Surrogate-model predictions

{"formula": "bixbyite yttria", "case": "B_{i} migration, charge state -1", "xc": "surrogate r²SCAN", "migration barrier [eV]": 1.75}
{"formula": "α-quartz silica", "sg": "P3221", "case": "complex of a potassium dopant on a silicon site and a zinc dopant on a silicon site (K_{Si}–Zn_{Si})", "xc": "estimated HSE", "binding energy (isolated defects minus complex) for neutral pair from neutral constituents [eV]": 3.21}